Task: estimate the ML-r²SCAN result for orthorhombic Nb₂Al₉Ge₃Pt₁₂Au₄ (space group Pmmm, no. 47).
Answer: stiffness coefficient c13 140 GPa

Task: estimate the ML-r²SCAN+rVV10 result for orthorhombic AsSeBr (space group Pnma, no. 62).
Answer: stiffness coefficient c13 11 GPa

Task: estimate the ML-r²SCAN result for Li4Sb3Se5 (space group R3).
Answer: stiffness coefficient c13 16 GPa

Q: What does ML-r²SCAN+U give for Rb2Co(SeO3)2 (space group C2/m)?
A: The stiffness coefficient c13 is 24 GPa.

Task: estimate the ML-r²SCAN+rVV10 result for triclinic C₁₈H₃₂CdTa₂O₈P₂ (space group P1̄, no. 2).
Answer: stiffness coefficient c13 9 GPa

Task: estimate the ML-r²SCAN result for orthorhombic Mg₂(CO₃)F₂ (space group Pbcn, no. 60).
Answer: stiffness coefficient c13 63 GPa

Q: What does ML-r²SCAN give for triclinic Al₂Ga₂Cu₆B₃Pt₉ (space group P1̄, no. 2)?
A: The stiffness coefficient c13 is 149 GPa.

Task: estimate the ML-r²SCAN result for orthorhombic Sr₆InSm₅ (space group Cmmm, no. 65).
Answer: stiffness coefficient c13 16 GPa